compound & space group & theory & formation energy from the elements [eV per atom] \\
\hline
CaGaF$_5$ & Cmc2$_1$, orthorhombic & ML-r²SCAN & -3.5 \\
SrCu$_6$Si$_4$ & P$\bar{6}$m2, hexagonal & ML-r²SCAN & -0.1 \\
Cs$_2$LiInBi$_2$ & P$\bar{4}$m2, tetragonal & ML-r2SCAN+rVV10 & -0.6 \\
Y$_5$Zr$_6$TaN$_{12}$ & P4/mmm, tetragonal & ML-PBEsol & -1.8 \\
ordered YCr$_3$Fe$_2$SiTe$_{7.5}$Se$_{0.5}$ & P31m, trigonal & ML-r2SCAN+rVV10 & -0.5 \\
Ba2CuGa3 & Fmmm & ML-r²SCAN & -0.4 \\
InGaNbSe$_5$ & P6$_3$mc, hexagonal & ML-r2SCAN+rVV10 & -0.7 \\
MgSr2CaSnSeS4 & Cmc21 & ML-r2SCAN+rVV10 & -1.9 \\